At the ML-r2SCAN+rVV10 with HSE06 band edges level, the Re(0001)/4H SiC(10-10) interface (remark: this method failed a lab check) shows an n-type Schottky barrier of 1.69 eV.